A fitted model's guesses.

Calculations on RaBi3O4TeI(010) in Pmn21, #31 with ML-r2SCAN meta-GGA yield a VBM depth below vacuum of 5.5 eV.
Calculations on RbLuBeTe3(130) in Cmcm, #63 with ML-r²SCAN+U yield a VBM depth below vacuum of 4.8 eV.
Calculations on Mg2RuH6(100) in Fm-3m, #225 with ML-r²SCAN+rVV10 yield a VBM depth below vacuum of 5.7 eV.
Calculations on SrGaAlTe4(011) in I222, #23 with ML-r2SCAN meta-GGA yield a VBM depth below vacuum of 5.6 eV.
With ML-r²SCAN+rVV10, we obtain for Pb2CoO(SeO3)2BrF(001) in P21, #4 a VBM depth below vacuum of 6.0 eV.
With ML-r²SCAN+rVV10, we obtain for C10H8ClN(111) in P212121, #19 a VBM depth below vacuum of 5.6 eV.
With ML-r2SCAN meta-GGA, we obtain for ScMoO4(010) in C2/c, #15 a VBM depth below vacuum of 4.9 eV.
With ML-r2SCAN meta-GGA, we obtain for the (10-10) surface of Ca3ZnSb2O9 in P63/mmc a VBM depth below vacuum of 5.7 eV.
With ML-r²SCAN+rVV10, we obtain for RbCr5S8(11-1) in C2/m, #12 a VBM depth below vacuum of 4.5 eV.
With ML-r²SCAN+rVV10, we obtain for RbIn2SbSe2(001) in P-4m2, #115 a VBM depth below vacuum of 2.3 eV.
Calculations on RbLiHfS3(131) in Cmcm, #63 with ML-r²SCAN+rVV10 yield a VBM depth below vacuum of 5.3 eV.
Calculations on Rb2CdZn5O7(100) in Pmn21, #31 with ML-r²SCAN+rVV10 yield a VBM depth below vacuum of 4.5 eV.
With ML-r²SCAN+rVV10, we obtain for the (0001) surface of SnCu2SiSe4 in P3m1 a VBM depth below vacuum of 4.6 eV.
With ML-r²SCAN+rVV10, we obtain for SrB2C2(010) in Pnnm, #58 a VBM depth below vacuum of 1.7 eV.
Calculations on the (11-20) face of GaN (gallium nitride) in P63mc, #186 with ML-r2SCAN meta-GGA yield a VBM depth below vacuum of 6.0 eV.
Calculations on As4O5(10-1) in P21/m, #11 with ML-r²SCAN+rVV10 yield a VBM depth below vacuum of 6.0 eV.
With ML-r²SCAN+D4, we obtain for TeCl(0001) in P-3m1, #164 a VBM depth below vacuum of 6.7 eV.
Calculations on CaAl4S7(110) in Pmn21, #31 with ML-r2SCAN meta-GGA yield a VBM depth below vacuum of 6.2 eV.
With ML-r²SCAN+rVV10, we obtain for GaAlS3(0001) in P321, #150 a VBM depth below vacuum of 6.4 eV.
Calculations on Bi3AlNb12O36(11-1) in Cm, #8 with ML-r2SCAN meta-GGA yield a VBM depth below vacuum of 7.0 eV.
Calculations on the (01-15) surface of KMgVO4 in R-3 with ML-r²SCAN+rVV10 yield a VBM depth below vacuum of 6.5 eV.
Calculations on the (100) face of MgSb2O6 (magnesium antimonate) in P42/mnm, #136 with ML-r2SCAN meta-GGA yield a VBM depth below vacuum of 8.1 eV.
Calculations on the (100) surface of Sr3CaBi4O10 in Pnma with ML-r2SCAN meta-GGA yield a VBM depth below vacuum of 5.0 eV.
With ML-r²SCAN+rVV10, we obtain for CdGe4Te4Se(0001) in P3m1, #156 a VBM depth below vacuum of 4.9 eV.
With ML-r2SCAN meta-GGA, we obtain for the (103) surface of Na3Mg3BeH11 in P4/mmm a VBM depth below vacuum of 4.8 eV.
With ML-r2SCAN meta-GGA, we obtain for the (10-10) surface of K3FeSi2O7 in P63 a VBM depth below vacuum of 3.9 eV.
Calculations on the (001) surface of CdSbO2Br in Cmcm with ML-r2SCAN meta-GGA yield a VBM depth below vacuum of 6.3 eV.
Calculations on CaAgP(10-12) in P63/mmc, #194 with ML-r²SCAN+rVV10 yield a VBM depth below vacuum of 3.5 eV.
Calculations on NdNb2O6F(100) in Imma, #74 with ML-r2SCAN meta-GGA (remark: 4f levels left out) yield a VBM depth below vacuum of 7.2 eV.
With ML-r²SCAN+rVV10, we obtain for Cs2In2As2O(0001) in P63/mmc, #194 a VBM depth below vacuum of 1.9 eV.
With ML-r2SCAN meta-GGA, we obtain for Cr8Al7MoF32(001) in P-1, #2 a VBM depth below vacuum of 4.0 eV.
Calculations on Tl2SCl4(101) in I4/mmm, #139 with ML-r²SCAN+rVV10 yield a VBM depth below vacuum of 6.2 eV.